Compound; Space group; Case; Functional; E_surf [J/m2]
Bi2TbLi3(01-11); P-3m1, No. 164; -; ML-PBEsol; 0.6
Ca11BaN6(10-10); P-3m1, No. 164; -; ML-r²SCAN+rVV10; 0.7
Ti3Ga3Co3CuN4; Pmc21; (210) surface; ML-LDA; 1.8
NaBiO5S(010); P-1, No. 2; -; ML-r²SCAN; 0.3